* HfPd₅Au in I-4c2: ML-r2SCAN meta-GGA ωp 4.35 eV
* Zr₅TaGe₄ in P4/m: ML-r2SCAN meta-GGA ωp 3.17 eV
* HfCo₂Mg in P4/mmm: ML-r2SCAN meta-GGA ωp 3.10 eV
* TeFeAl₉ in P6₃/mmc: ML-r2SCAN meta-GGA ωp 3.86 eV
* Y₂PdTe in Cmcm: ML-r2SCAN meta-GGA ωp 2.83 eV
* Mg4Co2Bi5 in P2/m: ML-r2SCAN meta-GGA ωp 4.09 eV
* MgNi₆As₄ in P-6m2: ML-r2SCAN meta-GGA ωp 3.46 eV
* La8ScIn7GaNi28 in Cmmm: ML-r2SCAN meta-GGA ωp 2.11 eV